Surrogate-model predictions

Task: estimate the estimated r2SCAN+rVV10 result for CrSi2-type TaGe2 (0001) grown on hexagonal WS2 (0001) (remark: this method failed a lab check: work of separation).
Answer: interface separation energy 0.64 J/m^2

Task: estimate the estimated r2SCAN+rVV10 result for orthorhombic HfSi (001) grown on antifluorite Na2O (111) (remark: this method failed a lab check: work of separation).
Answer: interface separation energy 1.81 J/m^2